Machine-learning estimates, not calculations

At the surrogate HSE06 level, the nearest-neighbour pair of the Zr vacancy and substitutional Fe on the Hf site in Hf0.5Zr0.5O2 in hafnia's polar orthorhombic form, with Hf and Zr in alternate (001) planes shows an energy released by the reaction Fe_Hf(-1) + v_Zr(-1) → Fe_Hf–v_Zr(-2) of 0.32 eV.
According to estimated HSE06, a single Mo atom replacing Al as a nearest neighbour of Y occupying one Al site in α-Al2O3 (space group R-3c) has a binding energy (positive if they attract) (Mo_Al(0) + Y_Al(0) → Mo_Al–Y_Al(0)) of 0.19 eV.